Estimates, from a fitted model

Moreover, Rb2TeOF4 has an ML-estimated mean atomic volume of 19.38 Å³.